A machine-learned model estimated all of the following values to approximate the stated functional; they are not calculations or measurements. Some random noise has been added.

For the Al(111)-on-LaB₆(111) interface carrying 6.7 atoms of S per square nanometre (remark: this method has passed no lab check, and failed one on pairs that react), ML-predicted r2SCAN+rVV10 gives the relaxed adhesion energy (work per area to split the interface, minimized over which surface keeps the impurity) as 0.6 J m-2.
If ML-predicted r2SCAN is used for Mg(0001) on V-terminated V₃Si(001) with 3.7e14 S atoms per square centimetre where the two meet (remark: not checked against measurements), the resulting relaxed adhesion energy (work per area to split the interface, minimized over which surface keeps the impurity) is 1.1 J m-2.
If ML-predicted r2SCAN is used for an interface between TiGe₂ (C54) and Ge(111) containing the In_Ge substitutional defect (remark: an idealized interface), the resulting bulk-to-interface transfer energy (dopant energy at the best interface site minus that in the semiconductor) is -0.6 eV.
Within the ML-predicted HSE06 approximation, the complex binding energy (neutral defects, isolated defects minus complex) for the B-Ca pair (B_i–Ca_Si) in zinc-blende Si0.5Ge0.5 (ordered alloy) takes the value 3.7 eV.
We report the ML-predicted r2SCAN relaxed separation work (lower of the values for leaving the impurity on the film or on the substrate) for a layer of Ni(111) on a substrate of rutile-type TiO₂(101) with 9.3 atoms/nm² of S sandwiched between them (remark: not checked against measurements) as 0.07 J m-2.
Within ML-predicted HSE06, the interstitial detachment energy (cost of moving the added interstitial far from the cluster, all species neutral) for a dopant-vacancy complex of composition Be3V in Ge (germanium) after capturing one Cr atom in an interstitial position comes to about 1.84 eV.
Using ML-predicted HSE06, we find that the association energy for neutral pair from neutral constituents (positive = bound) for Fe on Si's site next to P on Si's site in zinc-blende SiGe (F-43m, an ordered alloy) is about 1.34 eV.
ML-predicted r2SCAN+rVV10 puts the separation energy per unit area (after relaxation, impurity kept on the side that minimizes the energy) for Sn(100) on HfN(001) with 7.1 atoms of Cr per square nanometre where the two meet (remark: this method has passed no lab check, and failed one on pairs that react) at about 3.40 J m-2.
For As on a host lattice site at the interface that Ge(100) forms with Ni₂P (remark: an idealized interface), we find the ML-predicted r2SCAN dopant segregation energy to be -0.91 eV.
The ML-predicted r2SCAN functional places the relaxed work of adhesion for B-terminated ReB₂(0001) coated with Pt(111), with 7.9 atoms of Cl per square nanometre at the boundary (remark: not checked against measurements) at about 0.16 J m-2.
System: Bi on N's site next to O on N's site in wurtzite AlN (P63mc); functional: ML-predicted HSE06; pairing energy (energy released on pairing) for neutral pair from neutral constituents: about 0.0 eV.
In ML-predicted r2SCAN, the interfacial segregation energy associated with substitutional P at the IrO₂/Si(110) interface (remark: an idealized interface) is -0.7 eV.
For the association energy (neutral defects, energy released on pairing) of Pt on B's site next to interstitial Ti in cubic BAs (F-43m), ML-predicted HSE06 yields 0.7 eV.
